Estimates, from a fitted model

Columns: ML-estimated Young's modulus [gigapascals]; ML-estimated volume per atom [Å³]; ML-estimated bulk modulus [gigapascals]; ML-estimated room-temperature thermal conductivity [W/m·K]; ML-estimated Debye θ [K]
Gd₀.₉₅Ce₀.₀₅Ni₃: 138 14.73 124 13.4 301
Ti0.36Ta0.43V0.21Co0.2C0.8 (Fm-3m): 354 11.21 247 19.2 522
Zr₃MnC₂ (P6₃/mmc): 231 14.87 160 10.5 471
Hg₈Fe₅: 73 17.86 82 9.1 173
GaMoAs₂: 158 18.12 109 11.1 364
YFe₁.₉Mn₀.₁Si₂: 183 15.29 131 11.0 452
Ba₀.₉₂Ni₄Sb₁₀.₁₇Ge₁.₈₃: 107 22.8 79 11.2 261
EuSnFe: 76 23.7 47.8 2.75 222
La1.92Ho1.08NbO7: 176 14.27 123 0.90 417
Fe₃C₂: 252 9.00 210 14.5 545
NbCoAs: 240 13.89 188 6.6 390
Mn₂.₅Nb₀.₅: 202 13.31 135 9.9 419
TlBr3: 14.8 33.8 12.7 0.433 104
Ti₀.₈₄CW₀.₁₆: 493 10.34 262 29.7 803
ZnWBr₂: 37.6 24.4 30.1 2.06 161
Y₂AlC: 125 21.0 84 12.7 398